Surrogate-model predictions for real and hypothetical materials.

ML-DFT-r2SCAN predicts that TaHfB4 (Immm) has a real part of the dielectric function at 633 nm of -7.1.